Machine-learning estimates, not calculations

According to ML-r²SCAN+rVV10, a film of I$\bar{4}$2m V$_{3}$S(101) on C2/c BiVO$_{4}$(110) (remark: this method failed a lab check: work of separation) has a work of separation of 2.36 J/m^2.
At the ML-r²SCAN+rVV10 level, a film of Fm$\bar{3}$m NaCl(100) on Pnma Ba$_{3}$GeO(010) shows a work of separation of 0.47 J/m^2.
According to ML-r²SCAN+rVV10, RuAl(110) on a CoSi$_{2}$(111) substrate (remark: this method has passed no lab check, and failed one on pairs that react) has a work of separation of 3.89 J/m^2.
According to ML-r²SCAN+rVV10, a film of Immm Li$_{2}$PdO$_{2}$(011) on P4/mbm RbAlF$_{4}$(100) has a work of separation of 0.59 J/m^2.
According to ML-r²SCAN+rVV10, a film of Pnma BaI$_{2}$(001) on P2$_{1}$2$_{1}$2$_{1}$ GeF$_{2}$(101) has a work of separation of 0.43 J/m^2.
According to ML-r²SCAN+rVV10, R-3m KDyS2(10-14) on F-43m ZnSe(110) has a work of separation of 0.56 J/m^2.
According to ML-r²SCAN+rVV10, a film of Immm Ti$_{3}$B$_{4}$(001) on Fm$\bar{3}$m Co(111) has a work of separation of 4.09 J/m^2.
At the ML-r²SCAN+rVV10 level, a film of I4/mcm CuAl$_{2}$(101) on I$\bar{4}$2m Zr$_{3}$GeO$_{8}$(103) (remark: this method failed a lab check: work of separation) shows a work of separation of 2.37 J/m^2.
At the ML-r²SCAN+rVV10 level, a film of Fd$\bar{3}$m YRh$_{2}$(111) on P4$_{2}$/mnm MgF$_{2}$(101) (remark: this method failed a lab check: work of separation) shows a work of separation of 1.1 J/m^2.
At the ML-r²SCAN+rVV10 level, Pnma MoGe2(100) on Pnma IrGe(101) shows a work of separation of 4 J/m^2.
At the ML-r²SCAN+rVV10 level, a film of P6$_{3}$/mmc Ho(10$\bar{1}$0) on R$\bar{3}$m B$_{13}$C$_{2}$(01$\bar{1}$5) shows a work of separation of 4.21 J/m^2.
At the ML-r²SCAN+rVV10 level, F-43m InP(100) on Fm-3m SnF3(100) shows a work of separation of 0.74 J/m^2.
According to ML-r²SCAN+rVV10, a film of R$\bar{3}$c AlF$_{3}$(01$\bar{1}$2) on P4/nmm BaHCl(001) has a work of separation of 0.36 J/m^2.
At the ML-r²SCAN+rVV10 level, a film of R$\bar{3}$m CsICl$_{2}$(12$\bar{3}$2) on Fm$\bar{3}$m SrF$_{2}$(110) shows a work of separation of 0.23 J/m^2.
At the ML-r²SCAN+rVV10 level, cubic Cs2PtCl6(111) on a rhombohedral Sb2TeSe2(0001) substrate shows a work of separation of 0.24 J/m^2.
According to ML-r²SCAN+rVV10, a film of P3$_{1}$21 IrGe$_{4}$(10$\bar{1}$0) on I4/mcm Ni$_{2}$B(101) has a work of separation of 3.03 J/m^2.
According to ML-r²SCAN+rVV10, a film of Pm$\bar{3}$m LaZn(110) on Imm2 Cu$_{2}$SnTe$_{3}$(010) has a work of separation of 1.55 J/m^2.
At the ML-r²SCAN+rVV10 level, a film of I4/mcm CoSn$_{2}$(101) on Pm$\bar{3}$m BaSnO$_{3}$(100) (remark: this method failed a lab check: work of separation) shows a work of separation of 1.2 J/m^2.
At the ML-r²SCAN+rVV10 level, a film of Cmc2$_{1}$ Gd$_{3}$GaO$_{6}$(110) on Fm$\bar{3}$m SrO(100) shows a work of separation of 1.1 J/m^2.
At the ML-r²SCAN+rVV10 level, I-4 Ti3Ge(110) on Cc Cu2GeS3(010) (remark: this method failed a lab check: work of separation) shows a work of separation of 2.52 J/m^2.
According to ML-r²SCAN+rVV10, a film of Pnma Pd$_{3}$B(110) on Pnma MoGe$_{2}$(001) has a work of separation of 3.17 J/m^2.
At the ML-r²SCAN+rVV10 level, Pd(111) on a N-terminated Ti$_{3}$AlN(001) substrate (remark: this method has passed no lab check, and failed one on pairs that react) shows a work of separation of 4.1 J/m^2.
At the ML-r²SCAN+rVV10 level, a film of I4/mmm Pt$_{2}$Si(101) on Cmc2$_{1}$ Cs$_{2}$Se$_{3}$(110) (remark: this method failed a lab check: work of separation) shows a work of separation of 0.87 J/m^2.
At the ML-r²SCAN+rVV10 level, a film of C2/m CoGe(100) on Pbcn MgNb$_{2}$O$_{6}$(100) (remark: this method failed a lab check: work of separation) shows a work of separation of 0.82 J/m^2.